formula	method	remark	tensile modulus [GPa]
Ta-Y-Zr-O glass (cation ratio Ta:Y:Zr = 43:33:24)	ML-r²SCAN+rVV10	a learned potential made the glass	113